Estimates for ideal, clean interfaces

We ran ML-r2SCAN+rVV10 on a film of BaAg2 (112) (Imma) on TiC (100) (Fm-3m) and found that its work of separation is 1.4 J/m².
We ran ML-r2SCAN+rVV10 on a film of Nb2Se3 (10-1) (P21/m) on V (110) (Im-3m) and found that its work of separation is 2.6 J/m².
When CuPd (110)/ScB2 (10−11) (aluminium diboride structure) is calculated with ML-r2SCAN+rVV10 (remark: this method has passed no lab check, and failed one on pairs that react), the work of separation is 3.4 J/m².
We ran ML-r2SCAN+rVV10 on a film of CeO2 (110) (Fm-3m) on CaMoO4 (001) (I41/a) and found that its work of separation is 1 J/m².
We ran ML-r2SCAN+rVV10 on a film of TiSb2 (112) (I4/mcm) on LiO (0001) (P63/mmc) (remark: this method failed a lab check: work of separation) and found that its work of separation is 1.7 J/m².
We ran ML-r2SCAN+rVV10 on a film of Ir2Si (001) (Pnma) on NbAs (103) (I41md) and found that its work of separation is 2.7 J/m².
We ran ML-r2SCAN+rVV10 on a film of ErSb (100) (Fm-3m) on Cu2ZnSiS4 (010) (Pmn21) (remark: this method failed a lab check: work of separation) and found that its work of separation is 0.6 J/m².
We ran ML-r2SCAN+rVV10 on Fm-3m Ir2P(110) on Fm-3m Pd(111) and found that its work of separation is 3.7 J/m².
When a film of Ta (110) (Im-3m) on Zn2V2O7 (110) (C2/m) is calculated with ML-r2SCAN+rVV10 (remark: this method failed a lab check: work of separation), the work of separation is 3.1 J/m².
We ran ML-r2SCAN+rVV10 on a film of Pd (111) (Fm-3m) on Cu3Au (111) (Pm-3m) and found that its work of separation is 3.8 J/m².
We ran ML-r2SCAN+rVV10 on a film of Hf (10-10) (P63/mmc) on InSe (0001) (R3m) (remark: this method failed a lab check: work of separation) and found that its work of separation is 2.3 J/m².
We ran ML-r2SCAN+rVV10 on a film of YSi (111) (Cmcm) on WTe2 (001) (Pmn21) and found that its work of separation is 0.8 J/m².
When a film of Ti5Te4 (110) (I4/m) on SrO (100) (Fm-3m) is calculated with ML-r2SCAN+rVV10 (remark: this method failed a lab check: work of separation), the work of separation is 0.7 J/m².
We ran ML-r2SCAN+rVV10 on a film of NiSb2 (010) (Pnnm) on Co (110) (Fm-3m) and found that its work of separation is 2.7 J/m².
We ran ML-r2SCAN+rVV10 on a film of TbNiSb (100) (F-43m) on BaTiO3 (100) (P4mm) and found that its work of separation is 1.9 J/m².
When a film of CoSi (100) (P213) on TiB (001) (Pnma) is calculated with ML-r2SCAN+rVV10, the work of separation is 3.9 J/m².
We ran ML-r2SCAN+rVV10 on a film of Ba3GeO (010) (Pnma) on RbI (110) (Fm-3m) and found that its work of separation is 0.5 J/m².
We ran ML-r2SCAN+rVV10 on a film of Na (111) (Im-3m) on Au (100) (Fm-3m) and found that its work of separation is 1.7 J/m².
When a film of Nb2GaC (0001) (P63/mmc) on ScN (100) (Fm-3m) is calculated with ML-r2SCAN+rVV10 (remark: this method failed a lab check: work of separation), the work of separation is 2.4 J/m².
When a film of MoO2 (010) (P21/c) on Co (10-10) (P63/mmc) is calculated with ML-r2SCAN+rVV10, the work of separation is 2.1 J/m².
When I4/mcm Ta2Si(101) on C2/m TiO(20-1) is calculated with ML-r2SCAN+rVV10, the work of separation is 2.7 J/m².
We ran ML-r2SCAN+rVV10 on a film of LaCu2 (10-10) (P6/mmm) on AgAlTe2 (110) (I-42d) (remark: this method failed a lab check: work of separation) and found that its work of separation is 1.5 J/m².